# Output of a DFT surrogate for known or invented materials

Formula & Symmetry & System & Method & Remark & Ionization potential [eV] \\
\hline
Ca$_3$SiO (0001) surface & R$\bar{3}$m & - & ML-DFT (r2SCAN) & - & 2.64 \\
Ge$_2$SnO$_3$ (0 0 1) surface & C2/c & - & ML-DFT (r2SCAN) & - & 5.04 \\
C13H15FO2 & P-1 & (01-1) surface & ML-DFT (r2SCAN) & - & 5.42 \\
Ta$_2$SiO$_7$ (0 1 0) surface & P2$_1$ & - & ML-DFT (r2SCAN) & - & 8.06 \\
Al$_{10}$CuAgS$_{16}$ (1 1 0) surface & P$\bar{4}$m2 & - & ML-DFT (r2SCAN) & - & 5.66 \\
CsMgBr3 & Pnma & (210) surface & ML-r2SCAN+rVV10 & - & 6.59 \\
ordered Ga$_{0.75}$Al$_{0.25}$N (1 0 2) surface & I$\bar{4}$2m & - & ML-DFT (r2SCAN) & - & 5.88 \\
MnHfF6 & Fm-3m & (100) surface & ML-DFT (r2SCAN) & - & 7.11 \\
Zn$_2$MgTe$_2$S (1 0 0) surface & Imm2 & - & ML-r2SCAN+rVV10 & - & 5.86 \\
PuCaNa$_2$O$_4$ (0 0 1) surface & P2/m & - & ML-DFT (r2SCAN) & - & 2.18 \\
SnBa$_4$O$_6$ (02$\bar{2}$1) surface & R$\bar{3}$c & - & ML-DFT (r2SCAN) & - & 3.35 \\
Al$_2$GaP$_3$ (1 0 0) surface & Imm2 & - & ML-DFT (r2SCAN) & - & 5.90 \\
ordered In$_{0.5}$Ga$_{0.5}$P (1 0 2) surface & I$\bar{4}$2d & - & ML-DFT (r2SCAN) & - & 5.51 \\
PrY7V8O32 & I-4 & (110) surface & ML-DFT (r2SCAN) & 4f levels left out & 7.19 \\
BiGa$_7$Cs$_3$Sb$_7$ (1 1 1) surface & Pm$\bar{3}$n & - & ML-r2SCAN+rVV10 & - & 3.68 \\
Zn$_2$S$_3$O$_8$ (1 0 $\bar{1}$) surface & C2/c & - & ML-DFT (r2SCAN) & - & 7.12 \\
Ga$_2$Mn$_3$Si$_3$O$_{12}$ garnet (2 1 1) surface & - & - & ML-r2SCAN+U & - & 5.53 \\
Ac$_2$SrO$_4$ (0 0 1) surface & Cmce & - & ML-DFT (r2SCAN) & - & 4.52 \\
CrS2 & P63/mmc & (10-12) surface & ML-r2SCAN+rVV10 & - & 5.65 \\
ZrCaAg$_2$O$_4$ (0 1 0) surface & Fmm2 & - & ML-DFT (r2SCAN) & - & 5.30 \\
Mn$_2$LaGdO$_8$ (1 1 0) surface & Imm2 & - & ML-r2SCAN+U & - & 6.05 \\
Li$_2$NaPSe$_4$ (1 0 2) surface & I$\bar{4}$2m & - & ML-DFT (r2SCAN) & - & 5.34 \\
NO2 & P-1 & (21-1) surface & ML-DFT (r2SCAN) & - & 7.22 \\
Pt$_2$PdSrO$_6$ (0 0 1) surface & Cmmm & - & ML-DFT (r2SCAN) & - & 5.16 \\
LiGeSbO$_5$ (1 0 0) surface & C2/c & - & ML-DFT (r2SCAN) & - & 7.28 \\
C$_{14}$H$_{11}$NO (1 0 1) surface & P$\bar{1}$ & - & ML-r2SCAN+rVV10 & - & 5.37 \\
NpTaO6 & Amm2 & (102) surface & ML-r2SCAN+rVV10 & - & 7.48 \\
MgIn2TiO6 & Pban & (021) surface & ML-DFT (r2SCAN) & - & 6.62 \\
TiLa$_2$S$_5$ (0 0 1) surface & Pnma & - & ML-DFT (r2SCAN) & - & 5.94 \\
LiSb$_2$O$_8$P (1 0 0) surface & C2/c & - & ML-DFT (r2SCAN) & - & 7.86 \\
CsCdBr$_3$ (cesium cadmium bromide) & Pnma & (1 0 0)-oriented surface & ML-DFT (r2SCAN) & - & 6.65 \\
C12H20Si2 & C2221 & (310) surface & ML-r2SCAN+rVV10 & - & 5.16 \\